At the ML-r2SCAN meta-GGA level, the Ti₆BeN₄ (112̄) surface (P2₁/c) shows a surface energy of 1.99 J/m².
At the ML-r2SCAN meta-GGA level, the (211) surface of Fe4Mg2O (Fd-3m) shows a surface energy of 1.52 J/m².